Neural-network predictions for materials that may not exist (not calculations):

When KNb0.5Sb0.5O3/Ba0.5Ca0.5TiO3 on LaAl0.5Y0.5O3(001) is calculated with an ML model of a dielectric-dependent hybrid + SOC (remark: this method failed a lab check), the hole barrier from the first layer into the second is -0.54 eV.
We ran an ML model of a dielectric-dependent hybrid + SOC on the SrTiO3/CaSnO3 interface (substrate: GdScO3(001)) (remark: this method failed a lab check) and found that its hole barrier from the first layer into the second is 1.10 eV.
When the NaSbO3/LaGa0.5Al0.5O3 interface (substrate: SrSnO3(001)) is calculated with an ML model of a dielectric-dependent hybrid + SOC (remark: this method failed a lab check), the hole barrier from the first layer into the second is -0.59 eV.
We ran an ML model of a dielectric-dependent hybrid + SOC on the PbTiO3/CaTiO3 interface (substrate: LaGaO3(001)) (remark: this method failed a lab check) and found that its hole barrier from the first layer into the second is 1.21 eV.
When the BiAlO3/YInO3 interface (substrate: NdScO3(001)) is calculated with an ML model of a dielectric-dependent hybrid + SOC (remark: this method failed a lab check), the hole barrier from the first layer into the second is 0.51 eV.
When PbTiO3/KTa0.25Sb0.75O3 on SrHfO3(001) is calculated with an ML model of a dielectric-dependent hybrid + SOC (remark: this method failed a lab check), the hole barrier from the first layer into the second is 1.30 eV.
When the β-In0.5Al0.5GaO3/β-Al0.25In0.5Ga1.25O3 interface (substrate: β-In0.5Ga1.5O3(−201)) is calculated with an ML model of a dielectric-dependent hybrid + SOC (remark: this method failed a lab check), the hole barrier from the first layer into the second is 0.04 eV.
We ran an ML model of a dielectric-dependent hybrid + SOC on the K0.5Na0.5Ta0.25Nb0.75O3/PbTi0.5Sn0.5O3 interface (substrate: PbSnO3(001)) (remark: this method failed a lab check) and found that its hole barrier from the first layer into the second is -0.55 eV.